Compound  Space group  System  Functional  Remark  Result
orthorhombic Ca2GePtSe5  Pbcn, no. 60  -  ML-r²SCAN  -  electronic permittivity 8.0
rhombohedral Ca4Y3CrMn7O24  R3, no. 146  -  ML-HSE  -  predicted band gap 0.41 eV
monoclinic TiSi3Pb4O12  Cm, no. 8  -  ML-r²SCAN  without LO-TO splitting  top optical phonon 1027 cm⁻¹
triclinic C16H14CdN6S4  P-1, no. 2  -  ML-r²SCAN  -  electronic permittivity 3.16
Sc2O2S(0001)/GdVO4(100) heterojunction  -  -  ML-r2SCAN+rVV10 with HSE06 band edges  4f levels left out  valence offset (film less substrate) 2.40 eV
ML MoSe2 on an Ag(111) electrode  -  -  ML-r2SCAN+rVV10  -  unrelaxed work of separation 0.71 J/m²
tetragonal Hf2Al6Cd3S16  I-4, no. 82  -  ML-r²SCAN  without LO-TO splitting  top optical phonon 492 cm⁻¹
orthorhombic InAl2N3  Cmc21, no. 36  v_In center  ML-HSE  further charges may be stable  transition level above valence band (+1/0) 1.16 eV
rhombohedral Na3Co2Ag2As4  R32, no. 155  -  ML-r²SCAN  -  plasma frequency 2.04 eV
monoclinic CaZn3S4  Cm, no. 8  Zn_i center  ML-DD-RSH-CAM  further charges may be stable  transition level above valence band (+1/0) 3.31 eV
orthorhombic MgZn3(001) surface  Cmcm, no. 63  -  ML-r²SCAN  -  work function 4.14 eV
Tl3Cd2PaSe6  C2/m  -  ML-r2SCAN+rVV10  -  hole mass 0.56 m_e
orthorhombic RhLaTe4  Immm, no. 71  -  ML-r2SCAN+rVV10  -  predicted band gap 0.00 eV
amorphous In20Sb19Se61  -  -  ML-r2SCAN with HSE06's shift  a learned potential made the glass; this method failed a lab check  predicted Tauc gap 1.44 eV
monoclinic C5H5BrNiIN2  P21/c, no. 14  -  ML-r2SCAN+rVV10  -  mean electron mass 13.5 electron masses
cubic Mo  Im-3m, no. 229  dilute limit of Co doping  ML-r²SCAN  -  heat of solution from its element 0.89 eV
Li3MoN3  Cc  -  ML-r²SCAN  -  static permittivity 11.5
triclinic Zn11O12  P-1, no. 2  -  ML-r2SCAN+U, with HSE06's ε∞  -  static permittivity 10.4
In0.5625Al0.4375As/In0.125Al0.875As on InP(001)  -  -  ML-HSE06+SOC  this method failed a lab check  hole barrier from the first layer into the second 0.11 eV
trigonal HfSc2Al3Ga10Cu2Rh3  P3m1, no. 156  -  ML-r²SCAN  -  energy of formation -0.57 eV per atom
orthorhombic BaBeZnN2  Pba2, no. 32  v_N center, growth conditions giving the lowest defect formation energy  ML-r2SCAN with HSE06 band edges  further charges may be stable  formation energy with Fermi level in mid gap 0.95 eV
NiB(010)/CaAgAs(0001) stack  -  -  ML-r2SCAN+rVV10 with HSE06 band edges  this method failed a lab check  electron barrier 0.35 eV
tetragonal ZrTiGe  P4/nmm, no. 129  -  ML-GGA-PBEsol  -  bulk modulus 139 GPa
tetragonal NdZr2Si2C(001) surface  P4/mmm, no. 123  -  ML-r²SCAN  -  adsorption energy of O by r2SCAN -1.89 eV